Sr2LaMoO6 in C2/m, Sr migration by the vacancy mechanism, charge: 2, path: the easiest; ML-r2SCAN+U on a learned potential's paths; migration barrier: 1.65 eV
a-SiO<sub>2</sub>/a-HfO<sub>2</sub> heterostructure with a ternary oxide interlayer of 75 cation% Sr and 25 cation% Sm; ML-r2SCAN (remark: a learned potential made the glass; this method failed a lab check; the HfO2 is largely crystalline); threshold shift: -1.026 V
orthorhombic InBiS(100) in Pnma, No. 62, from the bulk band edges; ML-HSE06; ionization potential: 5.56 eV
Rh(111) coating on Pt-terminated PtCoO<sub>2</sub>(0001) (delafossite type); ML-r2SCAN+rVV10 (remark: this method failed a lab check); work of separation: 5.63 J/m²